# ML estimates (not calculations)

amorphous germanium-arsenic-selenium (16 at.% Ge, 24 at.% As and 60 at.% Se) by ML-r²SCAN (remark: a learned potential made the glass) -> dielectric constant κ (static) 9.4
tetragonal BaCa2SbP (space group P4mm) by ML-r2SCAN+rVV10 (remark: without LO-TO splitting) -> ω_max(Γ) 285 cm-1
tetragonal Cd2TeSe (space group I-42d), Er_Cd by ML-HSE (remark: further charges may be stable; 4f levels left out) -> ε(+/0) − Ev 1.47 eV
rhombohedral BaCu4O5 (space group R-3m) by ML-r2SCANh -> estimated bandgap 1.65 eV